Predictions of a model fitted to DFT for known or invented materials.

ML-r2SCAN gives the (110) surface of AlRhTa2O8 (space group P-421m) an E_vac − E_VBM of 6.47 eV.
ML-r²SCAN+rVV10 predicts that the (112) surface of GeKO₅Ta (space group P1) has an E_vac − E_VBM of 6.42 eV.
ML-r2SCAN gives the (023) surface of LiBaBO3 (space group Cmcm) an E_vac − E_VBM of 4.39 eV.
ML-r2SCAN gives the (001) surface of BFe₂O₆Rh (space group Pm) an E_vac − E_VBM of 5.86 eV.
ML-r2SCAN gives the (010) surface of As₂Ba₂Mg (space group Ibam) an E_vac − E_VBM of 2.82 eV.
ML-r²SCAN+U gives the (11-20) surface of Zn2Ge3O8 (space group P63mc) an E_vac − E_VBM of 7.37 eV.
ML-r2SCAN predicts that the (101̄4) surface of MgS₂Sn (space group R3̄m) has an E_vac − E_VBM of 4.33 eV.
ML-r²SCAN+rVV10 gives the (101̄) surface of Ge₂S₄Si (space group P2₁) an E_vac − E_VBM of 5.80 eV.
ML-r2SCAN gives the (001) surface of O₄Pb₂Zr (space group P4₂/mbc) an E_vac − E_VBM of 4.83 eV.
ML-r²SCAN+U predicts that the (100) surface of Mg₅Mn₅Na₄O₃₂Zr₉ (space group C2) has an E_vac − E_VBM of 4.24 eV.
ML-r2SCAN gives the (001) surface of ZnYAlSe4 (space group I-4) an E_vac − E_VBM of 6.20 eV.
ML-r²SCAN+rVV10 gives the (001) surface of SnS₂ (stannic sulfide) (space group P2₁/c) an E_vac − E_VBM of 6.84 eV.
ML-r2SCAN predicts that the (010) surface of As₂O₂S (space group Pnnm) has an E_vac − E_VBM of 5.97 eV.
ML-r²SCAN+rVV10 gives the (111) surface of Zr4TeAs2Se11S3 (space group Cc) an E_vac − E_VBM of 5.44 eV.
ML-r²SCAN+rVV10 gives the (001) surface of Li2PbSe2 (space group P21/c) an E_vac − E_VBM of 4.84 eV.
ML-r²SCAN+rVV10 predicts that the (210) surface of MgCO₃ (magnesium carbonate) (space group Pnma) has an E_vac − E_VBM of 7.00 eV.
ML-r2SCAN gives the (100) surface of AgF₄Li (space group I4/mcm) an E_vac − E_VBM of 9.20 eV.
ML-r2SCAN gives the (001) surface of Al₂Mg₂S₅ (space group C2) an E_vac − E_VBM of 6.33 eV.
ML-r2SCAN gives the (101̄0) surface of PoS₅Se₆W₆ (space group P31m) an E_vac − E_VBM of 4.84 eV.
ML-r²SCAN+U predicts that the (110) surface of NdCuO3 (space group P21/c) (remark: 4f levels left out) has an E_vac − E_VBM of 5.44 eV.
ML-r2SCAN gives the (10-2) surface of KCaPSe4 (space group P21/m) an E_vac − E_VBM of 4.69 eV.
ML-r2SCAN predicts that the (110) surface of AlGaMgO₄ (space group I4̄) has an E_vac − E_VBM of 6.82 eV.
ML-r²SCAN+rVV10 predicts that the (0001) surface of ScTe₃Y (space group R3̄) has an E_vac − E_VBM of 6.00 eV.
ML-r2SCAN gives the (121) surface of Y2Te3 (space group Immm) an E_vac − E_VBM of 5.25 eV.